These calculated values have been blurred a little, so none is exact

approximate HSE06 gives a carbon atom occupying an oxygen site next to a titanium atom occupying an aluminum site in sapphire (Al2O3) a transition level above valence band (-1/-2) of 6.95 eV. approximate HSE06 predicts that B on Si's site next to P on Si's site in alpha-quartz SiO2 (space group P3221) (remark: the host may rearrange around B_Si–P_Si(-2)) has an energy of the 0/-2 transition above the valence band top of 7.04 eV. approximate HSE06 gives Ge on Si's site next to Se on Si's site in diamond cubic Si (space group Fd-3m) a thermodynamic +1/0 level above the valence band of 0.88 eV. approximate HSE06 predicts that C replacing an O atom paired with Ca at a Hf site in monoclinic HfO2 (space group P21/c) has a -3/-4 thermodynamic level (from VBM) of 4.31 eV. approximate HSE06 predicts that Al on Ga's site next to interstitial Ga in wurtzite GaN (remark: Al_Ga–Ga_i(+3) has rearranged away from the named sites; the host may rearrange around Al_Ga–Ga_i(+1)) has an energy of the +3/+1 transition above the valence band top of 1.79 eV. approximate HSE06 gives the 1NN complex of substitutional N on the O site with one H atom in an interstitial position in hexagonal La2O3 a position of the 0/-2 level above the VBM of 3.58 eV. approximate HSE06 predicts that the Ti_Si-H_i complex in 4H-SiC has a +1/-1 level, VBM-referenced of 2.15 eV. approximate HSE06 gives a hafnium atom occupying an aluminum site paired with a missing lanthanum atom in rhombohedral LaAlO3 (space group R-3c) (remark: the host may rearrange around Hf_Al–v_La(0)) a transition level for 0/-1 relative to the VBM of 1.14 eV. approximate HSE06 gives a complex of the P_Si substitutional defect and the N-on-O substitution at nearest-neighbour separation in hafnon (HfSiO4) (remark: N_O–P_Si(-4) has rearranged away from the named sites; some electrons of N_O–P_Si(-4) may be the host's own) a -2/-4 ionization level above the VBM of 6.98 eV. approximate HSE06 predicts that a complex of Al in place of one Ge atom and substitutional S on the Ge sublattice in germanium has a transition level for +1/0 relative to the VBM of 1.06 eV. approximate HSE06 predicts that a complex of a H atom at an interstitial site and a H interstitial in zinc-blende GaP (remark: at or just beyond a band edge in HSE06) has a +2/0 level relative to the VBM of -0.13 eV. approximate HSE06 gives a single Ga atom replacing Mg with substitutional N on the O site as its nearest neighbour in rock-salt MgO a thermodynamic charge transition level (+2/+1) from the valence band of 0.61 eV. approximate HSE06 predicts that Ge on the Al sublattice and substitutional O on the N site on neighbouring sites in wurtzite AlN has a ε(0/-2) above the valence band maximum of 5.09 eV. approximate HSE06 gives a nearest-neighbor pair of a C atom occupying a B site and Al in place of one B atom in bulk hexagonal BN a transition level for +1/0 relative to the VBM of 4.16 eV. approximate HSE06 predicts that a complex of a F atom occupying an O site and Ti replacing a Zr atom in monoclinic ZrO2 has a thermodynamic 0/-1 level above the valence band of 4.52 eV. approximate HSE06 gives Si on Hf's site next to Ta on Hf's site in HfZrO4 (space group Pc) (an ordered alloy) a +2/+1 level, VBM-referenced of 0.49 eV. approximate HSE06 gives the Mg_Si-Si_N pair in beta-Si3N4 (space group P63/m) a transition level for -2/-3 relative to the VBM of 4.21 eV. approximate HSE06 gives Si at a site normally held by Ga directly beside Li at a site normally held by Zn in InGaZnO4 (space group P2/m) (an ordered alloy) a transition level for +1/0 relative to the VBM of 1.08 eV. approximate HSE06 gives phosphorus in place of one selenium atom beside substitutional oxygen on the selenium sublattice in 2H-WSe2 (space group P63/mmc) (remark: at or just beyond a band edge in HSE06) a ε(+1/0) − E_V of -0.09 eV. approximate HSE06 predicts that a Zr_Y substitution paired with zirconium in place of one yttrium atom in cubic Y2O3 (space group Ia-3) has a thermodynamic charge transition level (-1/-2) from the valence band of 5.56 eV. approximate HSE06 predicts that the Hf_Ga-V_Ga complex in β-Ga2O3 (remark: Hf_Ga–v_Ga can rearrange into a lower defect) has a transition level for 0/-2 relative to the VBM of 1.77 eV.